Estimates, from a fitted model

Yes — the room-temperature ML-estimated C12 of SnC<sub>2</sub> (P6<sub>3</sub>/mmc, No. 194) is 188 GPa.
Using La3YBiPd? Its ML-estimated elastic constant c12 is 38.6 GPa.